According to ML-HSE06, Zn2Ga2O5 (space group #8) has a clamped-ion dielectric permittivity ε(∞) of 3.56.

According to ML-r2SCAN, W13Mn3 (space group #38) has a room-temperature resistivity of 24.7 μΩ·cm.

According to ML-r2SCAN, FrLiPbO3 (space group P21/m) has a m_e* of 0.44 m₀.

At the ML-HSE06 + SOC level, AlxGa1−xSb (x = 0.0625)/InxAl1−xP (x = 0.1875) on In0.48Ga0.52As(001) (remark: this method failed a lab check) shows a CBO (second layer relative to the first layer) of -0.47 eV.

At the ML-r2SCAN level, a neutral Se vacancy in MnTa3Se6 (space group P6322) (Se-rich) shows a formation energy of 3.59 eV.

At the ML model of the study of a defect (r2SCAN, against HSE06's band edges) level, hydrogen at an interstitial site in Cs2MoO4 (space group #62) (remark: further charges may be stable) shows a formation energy of the defect with the Fermi level at mid-gap, under growth conditions that favour it of 0.76 eV.

At the ML-r2SCAN+rVV10 with HSE06 band edges level, a potassium interstitial in KBSe4 (space group #15) (at the allowed chemical potentials that minimize its formation energy) (remark: further charges may be stable) shows a formation energy for E_F in the middle of the band gap of 1.84 eV.

According to ML-r2SCAN0, Al2Zn2SiO7 (space group #36) has an enthalpy of formation of -2.72 eV/atom.